Estimates for ideal, clean interfaces

Within estimated r2SCAN+rVV10, hexagonal WC(101̄1) with a hexagonal Ti(0001) overlayer is found to have an interfacial work of separation of 5.44 J m⁻².
Fm-3m VN(100) on P21/c ZrO2(11-1) was studied in estimated r2SCAN+rVV10 (remark: this method failed a lab check: work of separation), where its interfacial work of separation equals 1.59 J m⁻².
orthorhombic Rb₂P₃(111) with an orthorhombic PdP₂O₆(010) overlayer was studied in estimated r2SCAN+rVV10, where its interfacial work of separation equals 1.09 J m⁻².
Within estimated r2SCAN+rVV10, cubic Nb₃Sn(100) with a hexagonal close-packed Os(0001) overlayer is found to have an interfacial work of separation of 4.7 J m⁻².
tetragonal SnO₂(110) with a B1 CdO(100) overlayer was studied in estimated r2SCAN+rVV10, where its interfacial work of separation equals 1.59 J m⁻².
pyrochlore Gd₂Ti₂O₇(100) with a tetragonal Ta₄N₅(001) overlayer was studied in estimated r2SCAN+rVV10 (remark: this method failed a lab check: work of separation), where its interfacial work of separation equals 2.04 J m⁻².
P63/mmc Ta2GaC(0001) on P6/mmm MgB2(10-11) was studied in estimated r2SCAN+rVV10, where its interfacial work of separation equals 4.27 J m⁻².
Within estimated r2SCAN+rVV10, Cd(0001)/Ru-terminated RuSi(111) (caesium chloride type) (remark: this method has passed no lab check, and failed one on pairs that react) is found to have an interfacial work of separation of 2.23 J m⁻².
cubic V₃Sb(111) with a body-centered cubic Mo(111) overlayer was studied in estimated r2SCAN+rVV10, where its interfacial work of separation equals 4.89 J m⁻².
rhombohedral CaMgC₂O₆(101̄4) with a rhombohedral ScBO₃(101̄4) overlayer was studied in estimated r2SCAN+rVV10, where its interfacial work of separation equals 1.75 J m⁻².
Within estimated r2SCAN+rVV10, orthorhombic BaCeO₃(001) with a monoclinic CoGe(001) overlayer (remark: this method failed a lab check: work of separation) is found to have an interfacial work of separation of 1.73 J m⁻².
Within estimated r2SCAN+rVV10, cubic InP(110) with a hexagonal MoC(101̄0) overlayer (remark: this method failed a lab check: work of separation) is found to have an interfacial work of separation of 1.69 J m⁻².
Within estimated r2SCAN+rVV10, chalcopyrite MgGeAs₂(100) with a hexagonal InN(101̄0) overlayer is found to have an interfacial work of separation of 1.57 J m⁻².
cubic Si(100) with an orthorhombic ThS₂(100) overlayer was studied in estimated r2SCAN+rVV10, where its interfacial work of separation equals 1.42 J m⁻².
Pm-3m BaSnO3(110) on Pa-3 PtAs2(100) was studied in estimated r2SCAN+rVV10, where its interfacial work of separation equals 1.23 J m⁻².
Within estimated r2SCAN+rVV10, face-centered cubic Pt(111) with a cubic LuPd(100) overlayer is found to have an interfacial work of separation of 5.37 J m⁻².
orthorhombic InS(100) with a tetragonal ThOS(001) overlayer was studied in estimated r2SCAN+rVV10, where its interfacial work of separation equals 0.45 J m⁻².
Within estimated r2SCAN+rVV10, Fd-3m LaMg2(111) on P-62m Pd2Si(10-10) is found to have an interfacial work of separation of 3.06 J m⁻².
Within estimated r2SCAN+rVV10, fcc Cu(111) with a cubic LaPb₃(110) overlayer is found to have an interfacial work of separation of 1.9 J m⁻².
Within estimated r2SCAN+rVV10, trigonal La₂O₂S(0001) with a hexagonal Hf₅Si₃(0001) overlayer (remark: this method failed a lab check: work of separation) is found to have an interfacial work of separation of 1.81 J m⁻².
CrSi2-type NbGe₂(101̄0) with an α-Tl(101̄1) overlayer was studied in estimated r2SCAN+rVV10, where its interfacial work of separation equals 1.44 J m⁻².
tetragonal ZrSiSe(001) with an orthorhombic LaRh(001) overlayer was studied in estimated r2SCAN+rVV10, where its interfacial work of separation equals 1.31 J m⁻².
orthorhombic CsS(011) with a hexagonal ZnO(112̄0) overlayer was studied in estimated r2SCAN+rVV10, where its interfacial work of separation equals 0.6 J m⁻².
rock-salt ThGe(100) with a cubic TaN(100) overlayer was studied in estimated r2SCAN+rVV10, where its interfacial work of separation equals 2.16 J m⁻².
Within estimated r2SCAN+rVV10, tetragonal Li₂CN₂(101) with a W5Si3-type V₅Si₃(100) overlayer (remark: this method failed a lab check: work of separation) is found to have an interfacial work of separation of 1.17 J m⁻².
Within estimated r2SCAN+rVV10, CsCl-type VTc(100) with a tetragonal Pt₂Si(100) overlayer is found to have an interfacial work of separation of 4.3 J m⁻².
cubic NaBr(100) with a cubic LuMg(100) overlayer was studied in estimated r2SCAN+rVV10 (remark: this method failed a lab check: work of separation), where its interfacial work of separation equals 0.44 J m⁻².
face-centered cubic Rh(100) with a rhombohedral Ti₈C₅(011̄2) overlayer was studied in estimated r2SCAN+rVV10, where its interfacial work of separation equals 4.7 J m⁻².
Within estimated r2SCAN+rVV10, tetragonal SrO₂(001) with a tetragonal Nb₄N₅(001) overlayer (remark: this method failed a lab check: work of separation) is found to have an interfacial work of separation of 1.87 J m⁻².
tetragonal FeF₂(001) with a chalcopyrite-type CuPN₂(101) overlayer was studied in estimated r2SCAN+rVV10, where its interfacial work of separation equals 1.23 J m⁻².
Within estimated r2SCAN+rVV10, Ti(0001) on LiYF4(101) (scheelite structure) (remark: this method failed a lab check: a work of adhesion's change between two substrates) is found to have an interfacial work of separation of 1.01 J m⁻².
Within estimated r2SCAN+rVV10, Cu₃Au(111)/Li₃PO₄(110) (lithiophosphate type) (remark: this method failed a lab check: a work of adhesion's change between two substrates) is found to have an interfacial work of separation of 0.57 J m⁻².